Compound & Space group & Functional & Static dielectric constant \\
\hline
GaScAg$_{2}$Te$_{4}$ & I$\bar{4}$ & ML-r²SCAN and r²SCAN+rVV10 & 10.5 \\